B4 Mo3 Ti3(010) slab (Amm2); ML-r2SCAN; surface energy 3.39 J m⁻²
Cu2 O5 Ra2 (C2/c); ML-r2SCAN; formation energy from the elements -1.63 eV atom⁻¹
amorphous Hf82P11Si7 oxynitride with 10% N; ML-r²SCAN+rVV10 (remark: a learned potential made the glass); formation energy -3.32 eV atom⁻¹
As1 La1 O4 (I4₁/amd), Laᵢ migration, ion charge: 3, path: the easiest; ML-HSE06 on a learned potential's paths; E_mig 0.62 eV